ML-r2SCAN+rVV10 gives amorphous 63.9GeO2·25.1SiO2·4.7Bi2O3·6.3TiO2 (remark: a learned potential made the glass) a formation energy of -2.1 eV/atom.

ML-r2SCAN meta-GGA gives amorphous Co49Zr40B11 (remark: a learned potential made the glass) a formation energy of -0.1 eV/atom.

ML-r2SCAN meta-GGA predicts that amorphous Fe86B6Ti4Zr4 (remark: a learned potential made the glass) has a formation energy of 0.1 eV/atom.

ML-r2SCAN+rVV10 gives amorphous 83.7HfO2·11.6Ta2O5·4.7Al2O3 (remark: a learned potential made the glass) a formation energy of -3.5 eV/atom.

ML-r2SCAN+rVV10 gives amorphous W70Y30 oxynitride with 39% N (remark: a learned potential made the glass) a formation energy of -2.1 eV/atom.

ML-r2SCAN+rVV10 predicts that amorphous Hf51Zr49 oxynitride with 16% N (remark: a learned potential made the glass) has a formation energy of -3.4 eV/atom.

ML-r2SCAN+rVV10 gives amorphous Ag6Ge3As28Se63 (remark: a learned potential made the glass) a formation energy of 0.0 eV/atom.

ML-r2SCAN+rVV10 gives amorphous As9Sb2Se89 (remark: a learned potential made the glass) a formation energy of 0.1 eV/atom.

ML-r2SCAN+rVV10 gives amorphous La49Ir27Sr24 oxide (remark: a learned potential made the glass) a formation energy of -2.9 eV/atom.

ML-r2SCAN+rVV10 gives amorphous 56.5ZnO·30.5SnO2·13Ga2O3 (remark: a learned potential made the glass) a formation energy of -1.7 eV/atom.

ML-r2SCAN+rVV10 gives amorphous 56.6ZnO·25.5In2O3·12.4Ga2O3·5.5GeO2 (remark: a learned potential made the glass) a formation energy of -1.7 eV/atom.

ML-r2SCAN+rVV10 predicts that amorphous 85.1TiO2·14.9Nb2O5 (remark: a learned potential made the glass) has a formation energy of -3.2 eV/atom.

ML-r2SCAN+rVV10 gives amorphous Cr63Si23N5H9 (mass density 2.250 g cm⁻³) (remark: a learned potential made the glass) a formation energy of 0.2 eV/atom.

ML-r2SCAN+rVV10 gives amorphous Si0.93Y0.05Al0.02O1.658N0.205 (remark: a learned potential made the glass) a formation energy of -2.8 eV/atom.

ML-r2SCAN+rVV10 predicts that amorphous Sb5Te51Se44 (remark: a learned potential made the glass) has a formation energy of 0.1 eV/atom.

ML-r2SCAN+rVV10 predicts that amorphous Sb15Te49S36 (remark: a learned potential made the glass) has a formation energy of 0.0 eV/atom.